{"formula": "Li2BaSnS4", "sg": "No. 121", "xc": "ML-HSE06", "static dielectric constant": 9.6}